Surrogate-model predictions

| crystal | space group | case | functional | result |
|---|---|---|---|---|
| zinc-blende CdTe | F-43m | silicon at a cadmium site paired with a missing tellurium atom | surrogate HSE06 | neutral-state association energy 0.57 eV |
| rutile (TiO2) | - | Cl on O's site next to Ga on Ti's site | ML-estimated HSE06 | binding energy (positive if they attract) (Cl_O(+1) + Ga_Ti(-1) → Cl_O–Ga_Ti(0)) 0.39 eV |